formula	space group	case	theory	remark	result
monolayer WSe2 on Cu(111)	-	-	ML-r²SCAN+rVV10 with HSE06 band edges	this method failed a lab check	E$_c$ − E$_F$ at the interface 0.65 eV
CaF$_2$(110) on Ca$_4$As$_2$O(001)	-	-	ML-r²SCAN+rVV10 with HSE06 band edges	-	valence band lineup (CaF$_2$ measured from Ca$_4$As$_2$O) -6.35 eV
monoclinic Li$_3$Y$_2$TiS$_6$	C2/m	-	ML-r²SCAN	-	incompressibility 55 GPa
Al	Fm-3m	dilute Ba solute	ML-r²SCAN	-	solution energy E$_{sol}$ (elemental solute reference) 3.25 eV
rhombohedral KAl$_3$SnP$_4$	R3m	temperature: 300	ML-r²SCAN+rVV10	-	isotope-pure κ$_{ph}$ at room temperature, averaged over directions (BTE, r2SCAN) 11.6 W m-1 K-1
monoclinic SnO$_2$	P2$_1$/c	O$_{i}$ migration, ion charge: 1, path: the easiest	ML-HSE06 on a learned potential's paths	-	migration energy 1.07 eV
Si/In$_{0.125}$Al$_{0.0625}$Ga$_{0.8125}$As, pseudomorphic on Si$_{0.125}$Ge$_{0.875}$(001)	-	-	ML-HSE06+SOC	this method failed a lab check	valence band lineup (Si measured from In$_{0.125}$Al$_{0.0625}$Ga$_{0.8125}$As) -0.12 eV
rhombohedral CuFe(PTe$_4$)$_2$	R3	-	ML-HSE06	-	estimated band-gap energy 0.06 eV